La₂Rh₃ (Cmce, No. 64) by ML-DFT (r2SCAN) -> reflectance at 650 nm 57.1 %
orthorhombic CaTiO₃(010)/cubic BaSnO₃(100), fit 2 by ML-r2SCAN+rVV10 -> interface dipole 0.36 eV
La5Y2HfCu4Si2Pd4 (Pm) by ML-DFT (r2SCAN) -> imaginary dielectric function ε2 (interband only) at 0.5 eV 63
rhombohedral RbLaO₂(101̄4)/cubic Xe(100) junction by ML-r2SCAN+rVV10 with HSE06 band edges -> conduction band offset ΔEc (positive if lower in the substrate) 1.43 eV
Ac₂Zr₄Ti₂Ru (P6̄2m, No. 189) by ML-DFT (r2SCAN) -> formation enthalpy with spin-orbit coupling -0.02 eV atom⁻¹
K₃Cu₂F₇ (I4/mmm, No. 139), K self-interstitial, in the growth regime where the defect forms most readily by ML-r2SCAN with HSE06 band edges (remark: further charges may be stable) -> formation energy at the VBM for charge state +1 -0.39 eV
RbHf₃Ni₁₇Te₃P₂ (P3m1, No. 156) by ML-DFT (r2SCAN) -> lowest principal unscreened plasma frequency 0.41 eV
CaAl₂HfO₆ (I4₁/amd, No. 141) by ML-r2SCAN shifted to the HSE06 gap -> zero-frequency electronic birefringence Δn(0) 0.0147
Y3Ni4Pb4 (Immm) by ML-DFT (r2SCAN) -> Fermi-surface rms average of vF 3.60 ×10⁵ m/s
Ni₂InFeO₅ (Cmcm, No. 63) by ML-r2SCAN+U -> site magnetic moment (max.) 3.89 μB
BiMn₂ScO₆ (R3, No. 146) by ML-r2SCAN+U -> hole effective mass along c 1.09 m_e
TaWO₄ (Cmmm, No. 65) by ML-r2SCAN+U shifted to the HSE06 gap -> real part of the complex refractive index at 589 nm 2.86
Zr₂N₂O (P3̄m1, No. 164) by ML-DFT (r2SCAN) -> density 6.01 g/cc
CuAl₂AsS₂ (I4̄m2, No. 119), 300 K by ML-DFT (r2SCAN) -> median free path ℓ of the phonons that carry heat 116 nm
AuIn₄Ti₃ (Pmmn, No. 59) by ML-r2SCAN+rVV10 -> imaginary dielectric function ε2 (interband only) at 3 eV 16.8
orthorhombic Ca₂SnO₄(101)/cubic Cu₃VS₄(110) junction by ML-r2SCAN+rVV10 with HSE06 band edges -> conduction band offset ΔEc (positive if lower in the substrate) 0.63 eV